InRuCoNb [F-43m] was studied in ML-r²SCAN, where its second-order elastic constant C12 equals 159 GPa.

ordered In0.25Al0.75P [P-43m] was studied in ML-r²SCAN, where its magnitude of the piezoelectric charge constant under hydrostatic pressure equals 0.00 pC/N.

Within ML-r2SCAN+U+rVV10, TlSnErI6 [P312] is found to have a m_h* (∥ c) of 1.44 mₑ.

Within ML-r2SCAN+U shifted to the HSE06 gap, MoLuO4 [P2/c] is found to have a birefringence in the long-wavelength limit of 0.140.

Pt8RhV2 [C2/m] was studied in ML-r²SCAN, where its cohesion energy equals 5.88 eV/atom.

Within ML-r2SCAN+rVV10 shifted to the HSE06 gap, AlSiTe3 [P-31m] is found to have a maximum theoretical PV efficiency for a 0.5-micrometer-thick absorber (direct absorption only) of 16.5 %.

Within ML-r2SCAN+rVV10, InB2As3 [I-4m2] is found to have an atomic volume of 18.0 Å^3/atom.

ordered BaMg0.5Zn0.5Bi2 [I-4m2] was studied in ML-r2SCAN+rVV10, where its unscreened Drude plasma energy equals 3.69 eV.